Compound & Space group & Theory & Result \\
\hline
tetragonal Sc$_{3}$ZrMg & I4$_{1}$/a & ML-r²SCAN & density ρ 3.47 g/cm3 \\
orthorhombic YAu$_{2}$Al$_{4}$ & Pnma & ML-r²SCAN & imaginary dielectric function ε$_{2}$ (interband only) at 1.25 eV 26.5 \\
orthorhombic Ca$_{3}$YAl$_{6}$In$_{6}$ & Cmc2$_{1}$ & ML-r²SCAN & imaginary dielectric function ε$_{2}$ (interband only) at 1 eV 50.0 \\
orthorhombic Sr$_{2}$MnTiSe$_{5}$ & Cmc2$_{1}$ & ML-r²SCAN+rVV10 & universal elastic anisotropy (A$_{U}$) 0.72 \\